Predictions of a model fitted to DFT for real and hypothetical materials (not simulated directly):

ML-DFT-r2SCAN run on Pb15RhS32 (I4), (211) surface finished: specific surface energy = 0.31 J/m^2
ML-DFT-r2SCAN run on Sr6LaMg48Ga6Cu9 (Cm), (20-1) surface plane finished: specific surface energy = 0.79 J/m^2
ML-DFT-r2SCAN run on SrLaMnAlO6 (P63/mmc), (10-12) surface finished: specific surface energy = 1.52 J/m^2
ML-DFT-r2SCAN run on ZrRuRhGa (Pmmm), (111) surface plane finished: specific surface energy = 2.08 J/m^2
ML-DFT-r2SCAN run on BaAl3Si (I4mm), (110) surface plane finished: specific surface energy = 0.78 J/m^2
ML-r2SCAN+rVV10 run on Ca2Sr2AsPH2 (P2_1), (111) surface plane finished: specific surface energy = 0.78 J/m^2
ML-DFT-r2SCAN run on Zr8S2Cl3 (R-3m), (0001) surface plane finished: specific surface energy = 0.14 J/m^2
ML-r2SCAN+rVV10 run on AgP (Pnma), (100) surface plane finished: specific surface energy = 0.74 J/m^2
ML-r2SCAN+U run on Ti9VO20 (P-1), (001) surface finished: specific surface energy = 0.92 J/m^2
ML-DFT-r2SCAN run on BaGeF6 (P321), (0001) surface finished: specific surface energy = 0.38 J/m^2
ML-r2SCAN+rVV10 run on Au2InBr (Cmcm), (010) surface finished: specific surface energy = 0.26 J/m^2
ML-DFT-r2SCAN run on PbGdBiTiO6 (Pc), (010) surface plane finished: specific surface energy = 0.80 J/m^2